ML-r2SCAN+rVV10 predicts that K2(NO3)(N3) (P-42_1m) has a formation energy of -0.66 eV/atom. ML-r²SCAN predicts that the (111) CoRePdPt surface (P-4m2) has a surface energy of 2.17 J/m2.